Estimates for ideal, clean interfaces

| Compound | Functional | Remark | Work per unit area to separate the interface into two free surfaces [J/m2] |
|---|---|---|---|
| PrSF (001) [P4/nmm] covered by YSi2 (001) [I4_1/amd] | estimated r2SCAN+rVV10 | this method failed a lab check: work of separation | 0.97 |
| Sr3Ti2O7 (001) [I4/mmm] covered by Zr3Al3C5 (0001) [P6_3/mmc] | estimated r2SCAN+rVV10 | this method failed a lab check: work of separation | 1.5 |
| ZrAl3 (001) [I4/mmm] covered by Ru5Si3 (100) [Pbam] | estimated r2SCAN+rVV10 | - | 4.31 |
| Pm-3m TbHg(110) on Pmmn Cu3Sn(100) | estimated r2SCAN+rVV10 | - | 2.17 |
| Im-3m V(100) on Im-3m Na(111) | estimated r2SCAN+rVV10 | - | 0.99 |
| Sb (0001) [R-3m] covered by Ta5N6 (0001) [P6_3/mcm] | estimated r2SCAN+rVV10 | - | 1.71 |
| LiPb (10-11) [R-3m] covered by Co2MnGa (100) [Fm-3m] | estimated r2SCAN+rVV10 | - | 2.26 |
| HfB2 (10-11) [P6/mmm] covered by LaSn3 (110) [Pm-3m] | estimated r2SCAN+rVV10 | - | 2 |
| BiSe2 (100) [C2/m] covered by CaMg2Sb2 (0001) [P-3m1] | estimated r2SCAN+rVV10 | - | 0.77 |
| TlInSe2 (100) [I4/mcm] covered by Ga2Te5 (100) [I4/m] | estimated r2SCAN+rVV10 | - | 0.52 |
| BeAl2O4 (101) [Pnma] covered by Ti5Al2C3 (0001) [R-3m] | estimated r2SCAN+rVV10 | this method failed a lab check: work of separation | 2.33 |
| NaHF2 (01-12) [R-3m] covered by MgF2 (100) [P4_2/mnm] | estimated r2SCAN+rVV10 | - | 0.58 |
| ZrO2 (101) [P4_2/nmc] covered by SnSb2Te4 (0001) [R-3m] | estimated r2SCAN+rVV10 | - | 0.33 |
| FeNi (001) [P4/mmm] covered by Y2C (0001) [R-3m] | estimated r2SCAN+rVV10 | - | 2.99 |
| RbHoSe2 (10-14) [R-3m] covered by CuGaS2 (101) [I-42d] | estimated r2SCAN+rVV10 | - | 0.59 |
| GaPO4 (0001) [P3_121] covered by TiGe2 (010) [Fddd] | estimated r2SCAN+rVV10 | this method failed a lab check: work of separation | 1.78 |
| Ca3BiN (110) [Pm-3m] covered by Ti3AlN (110) [Pm-3m] | estimated r2SCAN+rVV10 | this method failed a lab check: work of separation | 1.99 |
| Ca4P2O (001) [I4/mmm] covered by BaTiO3 (100) [P4mm] | estimated r2SCAN+rVV10 | - | 1.61 |
| GaP (111)B [F-43m] covered by Co2MnSi (111) [Fm-3m] | estimated r2SCAN+rVV10 | this method failed a lab check: work of separation | 3.21 |
| SnSe (010) [Cmcm] covered by NiSi (111) [Pnma] | estimated r2SCAN+rVV10 | this method failed a lab check: work of separation | 1.46 |
| P-3m1 Ni2In3(01-11) on F-43m ErNiSb(110) | estimated r2SCAN+rVV10 | this method failed a lab check: work of separation | 1.83 |
| Ca4As2O (001) [I4/mmm] covered by AgCl (100) [Fm-3m] | estimated r2SCAN+rVV10 | - | 1.23 |
| PtF4 (110) [Fdd2] covered by Tc (10-10) [P6_3/mmc] | estimated r2SCAN+rVV10 | this method failed a lab check: work of separation | 3.73 |
| CuAu3 (100) [Pm-3m] covered by ZrIr3 (111) [Pm-3m] | estimated r2SCAN+rVV10 | - | 3.62 |